These calculated values have been blurred a little, so none is exact

Calculations on diffusing B interstitials, q = +3 in HfO2 (polar orthorhombic) with approximate r2SCAN yield a hopping barrier for long-range diffusion (along [0 0 1]) of 0.66 eV.

Calculations on P substituting for N in the first coordination shell of F substituting for N in wurtzite GaN with approximate HSE06 yield an energy released by the reaction F_N(0) + P_N(0) → F_N–P_N(0) of 0.69 eV.